| Formula | Method | Remark | Conduction band lineup (second layer measured from the first layer) [eV] |
|---|---|---|---|
| β-Al1.25In0.25Ga0.5O3/β-Al0.75In0.25GaO3 on β-Al0.75Ga1.25O3(001) | an ML model of a dielectric-dependent hybrid + SOC | this method failed a lab check | -0.2 |
| LaScO₃–YInO₃ heterointerface, strained to LaInO₃ (001) | an ML model of a dielectric-dependent hybrid + SOC | this method failed a lab check | -1.4 |
| Ca₀.₅Ba₀.₅TiO₃–Pb₀.₅Ba₀.₅SnO₃ heterointerface, strained to BiAl₀.₅Y₀.₅O₃ (001) | an ML model of a dielectric-dependent hybrid + SOC | this method failed a lab check | -0.2 |
| KTa0.5Nb0.5O3/Sr0.5Pb0.5SnO3 on PbSnO3(001) | an ML model of a dielectric-dependent hybrid + SOC | this method failed a lab check | 0.4 |
| β-Al1.25Ga0.75O3/β-Al0.25In0.25Ga1.5O3 on β-Ga2O3(−201) | an ML model of a dielectric-dependent hybrid + SOC | this method failed a lab check | -0.9 |
| β-Al1.25In0.5Ga0.25O3/β-Al0.5In0.25Ga1.25O3 on β-Al0.5In0.25Ga1.25O3(001) | an ML model of a dielectric-dependent hybrid + SOC | this method failed a lab check | -0.3 |
| β-Ga₂O₃–β-In₀.₅Al₁.₅O₃ heterointerface, strained to β-Al₀.₂₅Ga₁.₇₅O₃ (010) | an ML model of a dielectric-dependent hybrid + SOC | this method failed a lab check | 0.8 |
| Sr₀.₅Ba₀.₅HfO₃–K₀.₅Ag₀.₅Ta₀.₇₅Sb₀.₂₅O₃ heterointerface, strained to LaGaO₃ (001) | an ML model of a dielectric-dependent hybrid + SOC | this method failed a lab check | -1.8 |
| LaGaO₃–PbSnO₃ heterointerface, strained to Ba₀.₅Sr₀.₅Hf₀.₇₅Ti₀.₂₅O₃ (001) | an ML model of a dielectric-dependent hybrid + SOC | this method failed a lab check | -1.7 |
| NaSb₀.₇₅Ta₀.₂₅O₃–K₀.₅Ag₀.₅Ta₀.₇₅Sb₀.₂₅O₃ heterointerface, strained to PbHf₀.₅Ge₀.₅O₃ (001) | an ML model of a dielectric-dependent hybrid + SOC | this method failed a lab check | 0.6 |
| β-Al0.5In0.5GaO3/β-Al0.5In0.25Sc1.25O3 on β-AlGaO3(010) | an ML model of a dielectric-dependent hybrid + SOC | this method failed a lab check | 1.6 |
| YIn₀.₇₅Al₀.₂₅O₃–SrHfO₃ heterointerface, strained to LaYO₃ (001) | an ML model of a dielectric-dependent hybrid + SOC | this method failed a lab check | 1.0 |
| SrHfO3/Y0.5Bi0.5Al0.25Sc0.75O3 on KTa0.5Nb0.5O3(001) | an ML model of a dielectric-dependent hybrid + SOC | this method failed a lab check | -0.8 |
| NaNbO3/Ba0.5Sr0.5TiO3 on BaTiO3(001) | an ML model of a dielectric-dependent hybrid + SOC | this method failed a lab check | 0.3 |
| Ba₀.₅Sr₀.₅Hf₀.₂₅Sn₀.₇₅O₃–SrHf₀.₂₅Zr₀.₇₅O₃ heterointerface, strained to LSAT (001) | an ML model of a dielectric-dependent hybrid + SOC | this method failed a lab check | 0.7 |
| β-AlGaO3/β-Al0.75In0.5Ga0.75O3 on β-Ga2O3(010) | an ML model of a dielectric-dependent hybrid + SOC | this method failed a lab check | -1.1 |